| Formula | Method | Remark | Hole barrier from the first layer into the second [eV] |
|---|---|---|---|
| AlP0.0625Sb0.9375/InAs0.625P0.375 on GaSb(001) | ML-HSE06 + SOC | this method failed a lab check | 0.23 |
| In0.3125Ga0.6875As/In0.625Ga0.375As0.625Sb0.375 on GaAs(001) | ML-HSE06 + SOC | this method failed a lab check | -0.63 |
| GaAs/In0.0625Al0.9375As0.5625P0.4375 heterojunction on a (001) Zn0.625Mg0.375Se substrate | ML-HSE06 + SOC | this method failed a lab check | 0.67 |
| Al0.3125Ga0.6875P/In0.5625Ga0.4375P heterojunction on a (001) GaAs substrate | ML-HSE06 + SOC | this method failed a lab check | -0.02 |
| AlAs0.9375P0.0625/In0.1875Ga0.8125As heterojunction on a (001) AlAs substrate | ML-HSE06 + SOC | this method failed a lab check | -0.68 |
| In0.1875Ga0.8125As0.0625Sb0.9375/In0.75Ga0.25As0.625P0.375 heterojunction on a (001) AlP0.3125Sb0.6875 substrate | ML-HSE06 + SOC | this method failed a lab check | 0.90 |
| AlP0.75Sb0.25/In0.5Al0.1875Ga0.3125P heterojunction on a (001) InP substrate | ML-HSE06 + SOC | this method failed a lab check | 0.19 |
| AlAs0.9375Sb0.0625/AlSb heterojunction on a (001) InAs substrate | ML-HSE06 + SOC | this method failed a lab check | -0.39 |
| In0.1875Al0.25Ga0.5625As/AlAs0.0625P0.9375 heterojunction on a (110) GaAs substrate | ML-HSE06 + SOC | this method failed a lab check | 0.85 |
| Al0.375Ga0.625As/GaAs0.9375Sb0.0625 heterojunction on a (110) GaP0.25Sb0.75 substrate | ML-HSE06 + SOC | this method failed a lab check | -0.24 |
| In0.25Ga0.75As0.0625Sb0.9375/Al0.125Ga0.875Sb heterojunction on a (001) In0.25Al0.75As substrate | ML-HSE06 + SOC | this method failed a lab check | 0.11 |
| Mg0.375Zn0.625O/Al0.125Ga0.875N heterojunction on a (0001) GaN substrate | ML-HSE06 + SOC | this method failed a lab check | -0.18 |
| InP/Al0.8125Ga0.1875As0.5Sb0.5 heterojunction on a (001) GaAs substrate | ML-HSE06 + SOC | this method failed a lab check | -0.60 |
| GaAs/In0.125Al0.875As heterojunction on a (110) GaP substrate | ML-HSE06 + SOC | this method failed a lab check | 0.45 |
| In0.75Ga0.25P/GaAs0.8125P0.1875 heterojunction on a (001) AlP substrate | ML-HSE06 + SOC | this method failed a lab check | -0.28 |
| In0.25Al0.75As0.375Sb0.625/AlAs heterojunction on a (001) In0.875Al0.125As substrate | ML-HSE06 + SOC | this method failed a lab check | 0.44 |